Rough figures, taken from calculations and perturbed at random

Formula, Symmetry, Case, Theory, Remark, Result
"crystalline InGaZnO4, with Ga and Zn ordered in rows", -, Li_Zn-Sn_Ga pair, approximate HSE06, -, binding energy for E_F pinned at the valence band's top -0.28 eV
sinoite (Si2N2O), -, one B atom in place of a host Si atom next to the B_Si substitutional defect, approximate HSE06, the host may rearrange around B_Si–B_Si(0), energy gain upon B_Si(0) + B_Si(0) → B_Si–B_Si(0) 1.43 eV
monoclinic ZrO2, -, "niobium atom occupying a zirconium site paired with an extra, interstitial oxygen atom", approximate HSE06, Nb_Zr–O_i(+1) is lower with its parts further apart, defect-pair binding energy for Nb_Zr(+1) + O_i(0) → Nb_Zr–O_i(+1) -0.25 eV
α-quartz SiO2, P3221, nearest-neighbour configuration of Ge substituting for Si and Sn substituting for Si, approximate HSE06, -, fixed-charge binding energy for Ge_Si(0) + Sn_Si(0) → Ge_Si–Sn_Si(0) -0.05 eV